Estimates, from a fitted model

# ML-estimated microhardness [gigapascals]; ML-estimated thermal conductivity [W/mK]; ML-estimated fusion temperature [K]; ML-estimated polycrystalline bulk modulus [GPa]; ML-estimated Debye temperature [K]
Sn0.94As0.06, 1.17 22 523 48.5 189
ordered ZrSn0.5Ge0.5, 5.0 16 1967 117 335
Ti0.77Al0.23N, 21.1 37 2778 285 887
Rh2B3, 14.6 40 1788 261 560
TaNbPt, 8.8 9 2255 261 289
Cs3LiScS2Cl11, 1.02 0.57 701 13.9 161
Nd2SC3 [No. 164], 7.2 7.9 2170 102 361
Ti0.02V0.98O, 9.9 11 2462 186 602